ML-r2SCAN+rVV10 with HSE06 band edges gives orthorhombic Cu2GeTe3(101) deposited on cubic AlSb(111)B (remark: this method failed a lab check) an n-SBH of 1.1 eV.
ML-r2SCAN with HSE06's shift gives amorphous Mo51Mg40Si9 oxide (remark: a learned potential made the glass; this method failed a lab check) an estimated Tauc optical gap of 4.2 eV.
ML-r2SCAN predicts that LuBiO4 (P2/c) has a modulus of rigidity of 48 GPa.
ML-r2SCAN predicts that NpH2 (Pmma) has an estimated bandgap of 0.0 eV.
ML-r2SCAN predicts that ThPtPb (F-43m) (temperature: 300) has a r2SCAN-BTE orientationally averaged lattice thermal conductivity at 300 K in the isotopically pure limit of 5 W/m-K.
ML-RPBE gives the (201) surface of MgZr2Ga (P4/mmm) a RPBE-calculated hydrogen adsorption energy ΔE_H* of -1.0 eV.
ML-r2SCAN+rVV10 with HSE06 band edges gives the NiTe2/monolayer MoSi2N4 junction (remark: this method failed a lab check) an n-SBH of 0.9 eV.
ML-r2SCAN gives BaIrIn (Pnma) an estimated bandgap of 0.0 eV.
ML-r2SCAN+rVV10 gives F-43m InAs(110) on Immm Li2PdO2(001) (remark: this method failed a lab check) a W_sep of 0.4 J/m^2.
ML-r2SCAN+rVV10 predicts that C8H6N2O (Ibam) has an E_form of -0.1 eV/atom.
ML-r2SCAN gives LiBe3O2(BO3) (P21) a modulus of rigidity of 110 GPa.
ML-r2SCAN predicts that CsNiPO4·6H2O (F-43m) has an estimated bandgap of 3.9 eV.